| compound | symmetry | system | functional | remark | result |
|---|---|---|---|---|---|
| LaNiPt | Cmcm | - | ML-r2SCAN | - | mean interband ε2 from 800 to 2500 nm 34.7 |
| Sr₃ZrAlCu₃Se₉ | No. 2 | - | ML-r2SCAN | - | elastic constant (C11) 79 GPa |
| orthorhombic Cu₂CdGeSe₄ | - | - | ML-r2SCAN | - | predicted least direct gap slope with log volume -3.32 eV |
| Mo2SeS3 | P3m1 | Mo vacancy, in the growth that favours it most | ML-r²SCAN+rVV10 with HSE06 band edges | further charges may be stable | formation energy with Fermi level at valence band top (charge -1) 4.70 eV |